# Approximate values from a learned model

Task: estimate the ML-r2SCAN+rVV10 result for the single-layer TiS3/1T-TaSe2 interface.
Answer: unrelaxed separation energy per unit area 0.3 J/m2

Q: What does ML-r2SCAN+rVV10 give for the single-layer SnSe2/Ta(110) interface?
A: The unrelaxed separation energy per unit area is 6.9 J/m2.